These calculated values have been blurred a little, so none is exact

Q: What does approximate HSE06 give for a vacant N site beside a Si atom occupying a Ga site in wurtzite GaN (remark: Si_Ga–v_N(+4) may not be converged)?
A: The ε(+4/+2) − E_V is 0.12 eV.